Q: What does ML-r2SCAN+rVV10 give for monoclinic Bi₂In₄S₉(001) on a cubic BaSnO₃(100) substrate?
A: The interface dipole is 1.0 eV.

Q: What does ML-r2SCAN give for Ba₃Y₂WO₉ (P-3m1)?
A: The electron density of states mass is 2.6 m_e.

Q: What does ML-r2SCAN+rVV10 give for C7H8Br3N4ORe (P-1)?
A: The hole density of states mass is 10 m_e.

Q: What does ML-r2SCAN + SOC give for C₁₂H₁₀P₂O₄SZn (C2/c)?
A: The valence spin splitting is 0.0 meV.